Output of a DFT surrogate for known or invented materials (not calculations).

- triclinic BaMg₈Cd₃S₁₂ (P1, No. 1), S on the Cd site (S_Cd), at the chemical potential limit most favorable to the defect: ML-r2SCAN+rVV10 with HSE06 band edges (remark: further charges may be stable) E_form (EF at midgap) 1.98 eV
- trigonal tellurium (P3₁21, No. 152), Li interstitial (Liᵢ), at the chemical potential limit most favorable to the defect: ML-r2SCAN+rVV10 with HSE06 band edges (remark: further charges may be stable) E_form (EF at midgap) 0.71 eV
- orthorhombic Cd₂InO₂(BO₃) (Pbam, No. 55), B vacancy defect (Vac_B), at the chemical potential limit most favorable to the defect: ML-r2SCAN with HSE06 band edges (remark: further charges may be stable) E_form (EF at midgap) 4.40 eV
- cubic Y₃ScO₆ (Ia3̄, No. 206), Cl-on-O substitution (Cl_O), at the chemical potential limit most favorable to the defect: ML-r2SCAN with HSE06 band edges (remark: further charges may be stable) E_form (EF at midgap) 0.00 eV
- cubic magnesium stannide (Fm3̄m, No. 225), Li-on-Mg substitution (Li_Mg), at the chemical potential limit most favorable to the defect: ML-r2SCAN with HSE06 band edges (remark: further charges may be stable) E_form (EF at midgap) 0.01 eV
- monoclinic C₈H₈N₄O₂S (Cc, No. 9), O vacancy defect (Vac_O), at the chemical potential limit most favorable to the defect: ML-r2SCAN with HSE06 band edges (remark: further charges may be stable) E_form (EF at midgap) 0.36 eV
- tetragonal Ca₄GeP₄ (P4₂/nmc, No. 137), S-on-P substitution (S_P), at the chemical potential limit most favorable to the defect: ML-r2SCAN with HSE06 band edges (remark: further charges may be stable) E_form (EF at midgap) 0.59 eV
- tetragonal Sr₃GeO₅ (P4/ncc, No. 130), Mn-on-Ge substitution (Mn_Ge), at the chemical potential limit most favorable to the defect: ML-r2SCAN with HSE06 band edges (remark: further charges may be stable) E_form (EF at midgap) 0.17 eV
- cubic sodium selenide (Fm3̄m, No. 225), P-on-Se substitution (P_Se), at the chemical potential limit most favorable to the defect: ML-r2SCAN+rVV10 with HSE06 band edges (remark: further charges may be stable) E_form (EF at midgap) 0.96 eV
- monoclinic Mg₃ZnO₄ (Cm, No. 8), Ho-on-Zn substitution (Ho_Zn), at the chemical potential limit most favorable to the defect: ML-r2SCAN with HSE06 band edges (remark: further charges may be stable) E_form (EF at midgap) 0.22 eV
- Sm3Cu3Sb4 (I-43d), interstitial H: an ML model of the study of a defect (r2SCAN, against HSE06's band edges) (remark: further charges may be stable) defect formation energy (DFE) with EF at the center of the band gap, under defect-favoring growth conditions 1.47 eV
- RbAg3SiO4 (I41/a), Ba on Rb's site, in the growth that favours it most: ML-r2SCAN with HSE06 band edges (remark: further charges may be stable) E_form (EF at midgap) 0.61 eV
- tetragonal SCBO (I4/mcm, No. 140), Bi-on-Cu substitution (Bi_Cu): an ML model of the study of a defect (r2SCAN, against HSE06's band edges) (remark: further charges may be stable) defect formation energy (DFE) with EF at the center of the band gap, under defect-favoring growth conditions 2.24 eV
- La2Hf2O7 (Fd-3m), Mg on La's site, in the growth that favours it most: ML-r2SCAN with HSE06 band edges (remark: further charges may be stable) E_form (EF at midgap) 0.06 eV
- triclinic CaSi₇P₁₀ (P1, No. 1), P on the Si site (P_Si), at the chemical potential limit most favorable to the defect: ML-r2SCAN with HSE06 band edges (remark: further charges may be stable) E_form (EF at midgap) 0.50 eV
- cubic iridium triphosphide (Im3̄, No. 204), S-on-P substitution (S_P), at the chemical potential limit most favorable to the defect: ML-r2SCAN with HSE06 band edges (remark: further charges may be stable) E_form (EF at midgap) 0.90 eV